Values estimated by a neural network for possibly hypothetical materials

* SnSe(010) [Cmcm] with a wurtz-stannite Cu<sub>2</sub>HgSiSe<sub>4</sub>(110) overlayer: ML-r2SCAN+rVV10 (remark: this method failed a lab check) work of separation per unit area 0.34 J m⁻²